Estimated by a model fitted to DFT

* cubic yttrium sesquioxide (Y2O3) (Ia-3, cubic), S hopping between interstitial positions, bixbyite, neutral charge state: estimated r²SCAN migration barrier 1.21 eV
* SiC (F-43m), Cl migration by the vacancy mechanism, 3C, on Si's site, paired with a vacancy of Si, charge -1: estimated r²SCAN migration barrier 4.67 eV